Estimated by a model fitted to DFT

elemental silicon (Si), Hf_Si-S_Si pair
functional: surrogate DFT-HSE06
binding energy (positive if they attract) (Hf_Si(0) + S_Si(+1) → Hf_Si–S_Si(+1)): 0.82 eV

zinc-blende AlAs in F-43m, Nb on Al's site next to Te on As's site
functional: surrogate DFT-HSE06
binding energy (positive if they attract) (Fermi level at mid-gap): 0.3 eV

indium(III) phosphide (InP), Nb_In-O_i pair
functional: ML-predicted DFT-HSE06
binding energy (positive if they attract) (Nb_In(0) + O_i(0) → Nb_In–O_i(0)): 0.35 eV

gallium(III) nitride (GaN), Mg_Ga-H_i pair
functional: surrogate DFT-HSE06
binding energy (positive if they attract) (Fermi level at the conduction band's bottom): 0.38 eV

alpha-aluminium oxide, P_O-Zn_Al pair
functional: ML-DFT-HSE06
binding energy (positive if they attract) (P_O(-1) + Zn_Al(-1) → P_O–Zn_Al(-2)): -0.22 eV

monoclinic zirconium oxide, C_Zr-Be_i pair
functional: surrogate DFT-HSE06
binding energy (positive if they attract) (C_Zr(0) + Be_i(+2) → C_Zr–Be_i(+2)): 1.72 eV

C in Fd-3m, Be on C's site next to Hf on C's site
functional: ML-estimated DFT-HSE06
binding energy (positive if they attract) (Fermi level at the valence band's top): 5.18 eV

monoclinic hafnium dioxide in P21/c, complex of an O-site vacancy and a vanadium interstitial defect
functional: estimated DFT-HSE06
binding energy (positive if they attract) (Fermi level at the conduction band's bottom): 1.34 eV

4H-carborundum, Ga_C-Cu_i pair
functional: ML-estimated DFT-HSE06
binding energy (positive if they attract) (Ga_C(0) + Cu_i(+1) → Ga_C–Cu_i(+1)): 0.62 eV

bixbyite indium sesquioxide in Ia-3, V_O-F_i pair
functional: estimated DFT-HSE06
binding energy (positive if they attract) (v_O(+2) + F_i(0) → v_O–F_i(+2)): 0.67 eV

zinc-blende GaAs in F-43m, Ti on Ga's site next to a vacancy of As
functional: estimated DFT-HSE06
binding energy (positive if they attract) (between neutral defects): 0.99 eV

quartz (silicon dioxide) in P3221, Be_Si-F_O pair
functional: estimated DFT-HSE06
binding energy (positive if they attract) (Be_Si(0) + F_O(+1) → Be_Si–F_O(+1)): 1.67 eV

magnesia (MgO), Y_Mg-V_Mg pair
functional: ML-DFT-HSE06
binding energy (positive if they attract) (Y_Mg(+1) + v_Mg(0) → Y_Mg–v_Mg(+1)): 0.46 eV

cadmium(II) telluride (CdTe), F_Te-Cl_i pair
functional: ML-estimated DFT-HSE06
binding energy (positive if they attract) (F_Te(+1) + Cl_i(+1) → F_Te–Cl_i(+2)): 0.28 eV

zinc-blende ZnSe in F-43m, N on Se's site next to Sr on Zn's site
functional: surrogate DFT-HSE06
binding energy (positive if they attract) (N_Se(-1) + Sr_Zn(0) + h⁺ → N_Se–Sr_Zn(0)): 0.47 eV

aluminium nitride (AlN), Ti_Al-Cr_i pair
functional: estimated DFT-HSE06
binding energy (positive if they attract) (between neutral defects): 1.04 eV

β-Si3N4 in P63/m, Br on N's site next to C on Si's site
functional: estimated DFT-HSE06
binding energy (positive if they attract) (Br_N(-2) + C_Si(-2) → Br_N–C_Si(-4)): 2.91 eV

tetragonal strontium titanium oxide, Fe_Ti-Fe_Ti pair
functional: ML-DFT-HSE06
binding energy (positive if they attract) (Fe_Ti(+1) + Fe_Ti(+1) → Fe_Ti–Fe_Ti(+2)): 0.05 eV

beta-gallia, N_O-C_i pair
functional: ML-DFT-HSE06
binding energy (positive if they attract) (between neutral defects): 2.13 eV

germanium (Ge), Sn_Ge-Ni_i pair
functional: ML-estimated DFT-HSE06
binding energy (positive if they attract) (between neutral defects): -0.03 eV

indium gallium zinc oxide (InGaZnO4) in P2/m, I_O-Sr_In pair, an ordered alloy
functional: ML-estimated DFT-HSE06
binding energy (positive if they attract) (I_O(+1) + Sr_In(-1) → I_O–Sr_In(0)): 0.63 eV

tetragonal germanium oxide, I_O-Sb_Ge pair
functional: ML-DFT-HSE06
binding energy (positive if they attract) (I_O(+2) + Sb_Ge(+1) → I_O–Sb_Ge(+3)): -0.99 eV

zinc(II) oxide (ZnO), Na_Zn-C_i pair
functional: ML-estimated DFT-HSE06
binding energy (positive if they attract) (Na_Zn(-1) + C_i(0) → Na_Zn–C_i(-1)): 0.38 eV

hexagonal lanthanum(III) oxide in P-3m1, Br_O-H_i pair
functional: surrogate DFT-HSE06
binding energy (positive if they attract) (Br_O(+3) + H_i(+1) → Br_O–H_i(+4)): -0.21 eV